Predictions of a model fitted to DFT:

Formula & Symmetry & System & Method & Result \\
\hline
Ca$_{6}$Mg$_{5}$Ag intermetallic & Cmmm & - & ML-r2SCAN & absorptive part of the interband relative permittivity at 1 eV 7 \\
La6ScMg5 & Cmmm & - & ML-r2SCAN & longitudinal wave velocity 3.6 km s⁻¹ \\
Al2 As1 P1 & P$\bar{4}$m2 & - & ML-r2SCAN shifted to the HSE06 gap & predicted optical absorption onset relative to E$_{g}$ 1.09 eV \\
Hf2TiCu4Ga4 & Immm & - & ML-r2SCAN & second-order elastic constant C$_{33}$ 257 GPa \\
As2 Cl3 O3 Ru1 & C2 & (10$\bar{1}$) slab, from the bulk band edges & ML-r2SCAN & conduction band minimum below the vacuum level 5.3 eV \\
YHfNi$_{6}$Pt$_{4}$ intermetallic & F$\bar{4}$3m & - & ML-r2SCAN & absorptive part of the interband relative permittivity at 0.5 eV 87 \\
Au$_{2}$PtCa intermetallic & I$\bar{4}$m2 & - & ML-r2SCAN & density of states at the Fermi level 0.27 per eV per atom \\
sodium zinc arsenide Na$_{4}$ZnAs$_{2}$ & R$\bar{3}$m & temp. 300 K & ML-r2SCAN+rVV10 & median mean free path of heat-carrying phonons 17 nm \\